Rough figures, taken from calculations and perturbed at random.

Going by approximate r2SCAN meta-GGA, the energy relative to the main interface site (in place of Ge, in the fourth atomic layer of Ge) for the GaAs/Ge(110) heterojunction with In replacing an interfacial Ge atom (1.46×10¹⁴ atoms/cm²) should be about 0.21 eV.
The approximate HSE06+SOC functional places the hole barrier from the first layer into the second for the InGaAs (43.75% In)/AlAsSb (37.5% Sb) heterojunction, coherently strained to (001)-oriented InP at about 0.14 eV.
As for Ga on Zn's site next to Li on Zn's site in wurtzite ZnO (P63mc), the lowest energy found relative to the nearest pair (charge 0, 4.56 Å apart) with approximate r2SCAN meta-GGA comes out at 0.3 eV.
If approximate HSE06 hybrid DFT is used for Ta migration by the interstitial mechanism in La2O3 (P-3m1, hexagonal, charge +5), the resulting migration barrier (within the (0 0 1) plane) is 2.1 eV.
Density functional theory with approximate r2SCAN with HSE06 band edges puts the electron barrier for NiSi2 on BAs(001) (remark: this method failed a lab check: a barrier's change between two contacts on one III–V crystal; this method failed a lab check: a barrier's change between two nitrides or other such compounds on Si or Ge) at 0.94 eV.
System: a complex of an Al-for-Zn substitution and a F-for-O substitution in ZnO; functional: approximate r2SCAN meta-GGA; lowest energy found relative to the nearest pair (charge +2, 3.23 Å apart): about -0.33 eV.
Next is Pt migration by the interstitial mechanism in InGaZnO4 (P2/m, ordered crystalline, charge +2), where approximate HSE06 hybrid DFT puts the migration barrier (along [0 1 0]) at 2.8 eV.
